ZnRh₂Se₄ (Fd3̄m, cubic), (1 0 0) face; ML-r2SCAN+rVV10; surface energy σ: 1.0 J m⁻²
AgMg4ScS6 (Fddd), (102) surface; ML-r2SCAN meta-GGA; surface energy σ: 0.5 J m⁻²